## monoclinic ScTaO4 (010) with a hexagonal VP (10-10) overlayer
ML-r2SCAN+rVV10 with HSE06 band edges results
remark: this method failed a lab check
electron Schottky barrier: 1.62 eV

## trigonal La2O2S (0001) with a cubic MgAg (100) overlayer
ML-r2SCAN+rVV10 with HSE06 band edges results
remark: this method failed a lab check
electron Schottky barrier: 0.74 eV

## orthorhombic Ba2ZnAs2 (010) with a hexagonal ZrB2 (10-11) overlayer
ML-r2SCAN+rVV10 with HSE06 band edges results
remark: this method failed a lab check
electron Schottky barrier: 0.23 eV

## orthorhombic PtO2 (110) with a monoclinic Hf2Te (100) overlayer
ML-r2SCAN+rVV10 with HSE06 band edges results
remark: this method failed a lab check
electron Schottky barrier: 0.89 eV

## cubic AlAs (110) with an orthorhombic IrSi (010) overlayer
ML-r2SCAN+rVV10 with HSE06 band edges results
remark: this method failed a lab check
electron Schottky barrier: 0.94 eV

## perovskite YScO3 (110) with an α-Al (100) overlayer
ML-r2SCAN+rVV10 with HSE06 band edges results
remark: this method failed a lab check
electron Schottky barrier: 2.14 eV

## orthorhombic Pb2OClF (001) with a cubic NiAl (110) overlayer, lattice match 4
ML-r2SCAN+rVV10 with HSE06 band edges results
remark: this method failed a lab check
electron Schottky barrier: 0.68 eV

## R-3m PdCoO2(0001) on Pnma K2SO4(100)
ML-r2SCAN+rVV10 with HSE06 band edges results
remark: this method failed a lab check
electron Schottky barrier: 2.35 eV